| Crystal | Symmetry | System | Functional | Remark | Result |
|---|---|---|---|---|---|
| Sr4In4NiPd3 | P-3m1 | - | ML-r2SCAN | - | shear modulus of elasticity 17.9 GPa |
| Os<sub>3</sub>Mg/amorphous HfSiO<sub>4</sub> stack | - | - | ML-r2SCAN | a learned potential made the glass | unrelaxed work of adhesion 1.69 J m⁻² |
| CuMoO4 | P2/c | O migration by the vacancy mechanism, charge: -2, path: the easiest | ML-r2SCAN+U on a learned potential's paths | - | E<sub>m</sub> 0.86 eV |
| cubic KF(100) deposited on orthorhombic Mg<sub>2</sub>PN<sub>3</sub>(100) | - | - | ML-r2SCAN+rVV10 with HSE06 band edges | - | valence-band offset (KF minus Mg<sub>2</sub>PN<sub>3</sub>) -5.12 eV |